The following values are all machine-learning estimates of the named functional's results, rather than calculations or measurements. Some random noise has been added.

Within surrogate DFT (r2SCAN), the segregation energy (minimum dopant energy over interface sites minus its energy within the semiconductor) for the Be_Si substitutional defect where RhGa meets Si(100) (remark: an idealized interface) comes to -2.2 eV.
In the case of a defect pair of phosphorus-site fluorine and phosphorus-site fluorine (F_P–F_P) in zinc-blende GaP (F-43m, #216), the binding energy (positive if they attract) (between neutral defects) from surrogate hybrid DFT (HSE06) is 0.99 eV.
The value we adopt for the surrogate DFT (r2SCAN) interfacial work of separation (both surfaces relaxed, impurity retained by the one that binds it more strongly) of the V(110)/K-ended KMgF3(001) (cubic perovskite structure) junction incorporating 0.50 ML of chlorine (remark: not checked against measurements) is 0.0 J m⁻².
When C in an interstitial position adjacent to substitutional Ba on the Al site in rhombohedral lanthanum aluminate (R3̄c) is treated with surrogate hybrid DFT (HSE06), the binding energy (positive if they attract) (between neutral defects) is 2.1 eV.
Q: What is the surrogate DFT (r2SCAN) segregation energy for carbon at an interstitial site sitting between the EuSi2 (ThSi2 type) film and the Si(100) surface (remark: an idealized interface)? A: -3.68 eV.
Evaluating the complex binding energy (neutral pair from neutral constituents, isolated defects minus complex) for La on Ga's site next to Re on Ga's site in CuAu-I ordered InGaAs2 (P-4m2, an ordered alloy) with surrogate hybrid DFT (HSE06) gives 0.4 eV.
Applied to the complex formed when interstitial carbon joins a single P4V defect in Si-I, surrogate hybrid DFT (HSE06) gives the sequential binding energy (energy with which the preformed neutral cluster holds one further neutral interstitial) as about 0.4 eV.
Within surrogate DFT (r2SCAN), the relaxed work of separation for the Sn(100)/TiN(001) (rock salt structure) interface with a sheet density of 2.2e14 magnesium atoms per cm² (remark: not checked against measurements) comes to about 0.4 J m⁻².
Here the segregation energy for the Cr (bcc)/Si(100) interface with a single titanium interstitial (remark: an idealized interface) is given by surrogate DFT (r2SCAN) as -2.93 eV.
Result for an interface between ScNiSi and Si(111) containing a single nickel interstitial (remark: an idealized interface), surrogate DFT (r2SCAN) level, interface segregation energy (referenced to the dopant inside the semiconductor, negative if the best interface site attracts it): -0.8 eV.
The segregation energy per atom (most stable interface position minus a position inside the semiconductor) obtained with surrogate DFT (r2SCAN) for iron at an interstitial site at an interface site in the Nb/Ge(100) stack (remark: an idealized interface) is -2.77 eV.
